Compound, Symmetry, Case, Method, Remark, Result
ZrNBr, R-3m, -, ML-r²SCAN, -, hole mass 0.98 m_e
"AuSn(10-11)/FeSe₂(010) Schottky contact, fit 3", -, -, ML-r2SCAN+rVV10 with HSE06 band edges, this method failed a lab check, electron barrier 1.36 eV
YIr₃Si₇, "R-3c, no. 167", -, ML-r²SCAN, without LO-TO splitting, top optical phonon 480 cm⁻¹
Ba₃HfRu₂O₉, "P6₃/mmc, no. 194", -, ML-r²SCAN, -, shear modulus 71 GPa
Ba2MgAl7, P-4m2, (001) surface, ML-RPBE, -, adsorption energy of H by RPBE -0.27 eV
LiZrBr₆, "C2/m, no. 12", -, ML-r2SCAN+rVV10, -, energy of formation -1.38 eV per atom
(3-1-21) NaGa₂SbO₆ surface, "R3, no. 146", -, ML-r²SCAN, -, surface energy 1.31 J/m²
FeSiO3, P3121, (01-13) surface, ML-r2SCAN+U, -, ionization potential 5.17 eV
"AlAs/In₀.₁₂₅Ga₀.₈₇₅As₀.₆₂₅P₀.₃₇₅ heterojunction, coherently strained to (001)-oriented Ge", -, -, ML-HSE06 with spin–orbit coupling, this method failed a lab check, hole barrier from the first layer into the second -0.47 eV
NiAl(110) bonded to BaO-terminated cubic perovskite-structured BaZrO₃(001), -, -, ML-r2SCAN+rVV10 with HSE06 band edges, -, electron barrier 1.23 eV
Pd₆Au₃In, "P2₁/m, no. 11", -, ML-r²SCAN, -, bulk modulus 165 GPa
HfSiO₄/Al₃Ir interface, -, -, ML-r²SCAN, a learned potential made the glass; this method failed a lab check, effective work function 3.97 eV
BaZn₂Ge₂O₇, "Cmcm, no. 63", "neutral vacant germanium site, Ge-rich", ML-r²SCAN, -, defect formation energy 8.68 eV
Ru(0001) bonded to calcite-structured CaCO₃(10−14), -, -, ML-r2SCAN+rVV10 with HSE06 band edges, -, electron barrier 3.59 eV
Rb₃Y(BO₃)₂, "Pnnm, no. 58", -, ML-r2SCAN+rVV10, -, hole mass 2.59 m_e
"In₀.₄₃₇₅Ga₀.₅₆₂₅As₀.₄₃₇₅Sb₀.₅₆₂₅/InₓAl₁₋ₓAs (x = 0.5625) heterojunction, coherently strained to (001)-oriented GaSb", -, -, ML-HSE06 with spin–orbit coupling, this method failed a lab check, electron barrier from the first layer into the second 0.13 eV
RbF(100)/MnSe(100) heterointerface, -, -, ML-r2SCAN+rVV10 with HSE06 band edges, -, valence offset (film less substrate) -5.56 eV
"La₂O₃–SiO₂–Sc₂O₃–TiO₂ glass (35 mol% La₂O₃, 51.7 mol% SiO₂, 4.9 mol% Sc₂O₃, 8.4 mol% TiO₂)", -, -, ML-HSE, a learned potential made the glass, estimated gap with tail states 5.22 eV
LaSnS, P4/nmm, -, ML-r2SCAN+rVV10, -, energy of formation -1.68 eV per atom
byströmite (magnesium antimonate), -, "vacant oxygen site, in the growth limit that most favours this defect", ML-r2SCAN with HSE06 band edges, further charges may be stable, formation energy with Fermi level in mid gap 0.87 eV
"In₀.₃₇₅Al₀.₀₆₂₅Ga₀.₅₆₂₅As/AlAs₁₋ₓSbₓ (x = 0.3125) heterojunction, coherently strained to (001)-oriented InP", -, -, ML-HSE06 with spin–orbit coupling, this method failed a lab check, hole barrier from the first layer into the second 0.14 eV
MgWO₄ (magnesium tungstate), "P2/c, no. 13", gadolinium replacing magnesium, ML-HSE, further charges may be stable; 4f levels left out, transition level above valence band (+1/0) 4.24 eV
(311) RaBi₃ surface, "Pm-3m, no. 221", -, ML-r2SCAN+rVV10, -, surface energy 0.50 J/m²
Ru(0001) bonded to rutile-structured SnO₂(100), -, -, ML-r2SCAN+rVV10, this method failed a lab check, work of separation 2.23 J/m²
Te₇₀Sn₁₆Ga₁₄ glass, -, -, ML-r2SCAN+rVV10, a learned potential made the glass, Young's modulus 23.9 GPa
Y₂Hf₄Ga₃N₃, "Cmcm, no. 63", -, ML-r²SCAN, -, energy of formation -1.28 eV per atom
Sr₅Ti₂N₆, "P-1, no. 2", "one strontium and one titanium atom with their lattice sites swapped, charge: 0", ML-r²SCAN, -, energy to exchange two nearby atoms 3.00 eV
Ta₄Ru₂C, "Fd-3m, no. 227", -, "ML-r2SCAN, quasi-harmonic to first order", -, mean linear thermal expansion at 300 K by r2SCAN 5.7 10⁻⁶/K
(211) CeY₂Bi₂Pb surface, "P4/mmm, no. 123", -, ML-r²SCAN, -, work function 3.53 eV
Au₂S in bilayer form, -, -, ML-r2SCAN+rVV10, this method failed a lab check, work of separation 0.357 J/m²
cubic SrZrO₃(100)/ZnSe(110), -, -, ML-r2SCAN+rVV10, this method failed a lab check, work of separation 0.75 J/m²
W(110) bonded to zabuyelite-structured Li₂CO₃(001), -, -, ML-r2SCAN+rVV10, this method failed a lab check, work of separation 0.48 J/m²